ML estimates for materials that may not exist (not simulated directly):

Q: What does ML-r2SCAN+U and HSE06 give for Co3F15NbSb (Pc)?
A: The static dielectric constant is 6.6.

Task: estimate the ML-r2SCAN result for Bi10F9O30Se6Tb5 (C2/m).
Answer: static dielectric constant 25.4

Task: estimate the ML-r2SCAN and r2SCAN+rVV10 result for As7CrS21Sr12Te3 (P21/c).
Answer: static dielectric constant 13.2

Task: estimate the ML-r2SCAN result for GaO6ScSe (P-31c).
Answer: static dielectric constant 15.6

Task: estimate the ML-HSE06 result for LaYO3 (lanthanum yttrium oxide) (Pnma).
Answer: static dielectric constant 35.2

Task: estimate the ML-r2SCANh result for GaI (gallium monoiodide) (Fm-3m).
Answer: static dielectric constant 51.2

Task: estimate the ML-r2SCANh result for AlLaTe2 (P21/m).
Answer: static dielectric constant 27.6

Task: estimate the ML-r2SCAN result for H6Na2Ni (Fm-3m).
Answer: static dielectric constant 6.39

Q: What does ML-r2SCAN give for AsCdSbSi (C2)?
A: The static dielectric constant is 16.5.

Q: What does ML-r2SCAN give for ClF3Pb2 (P213)?
A: The static dielectric constant is 33.1.

Task: estimate the ML-r2SCAN+U and HSE06 result for BInO6Tl2 (I4/mmm).
Answer: static dielectric constant 18.4

Task: estimate the ML-r2SCAN result for TbBi2O4Cl (P4/mmm).
Answer: static dielectric constant 24.6

Task: estimate the ML-r2SCAN result for Al2As4MgSi (I-42m).
Answer: static dielectric constant 10.6

Q: What does ML-r2SCAN+U+rVV10 and HSE06 give for Cl7Fr3Mn2 (I4/mmm)?
A: The static dielectric constant is 7.3.

Q: What does ML-r2SCAN and HSE06 give for La5O17P3Ti (P21)?
A: The static dielectric constant is 15.1.

Q: What does ML-r2SCAN give for NiSnO3 (Pnma)?
A: The static dielectric constant is 13.8.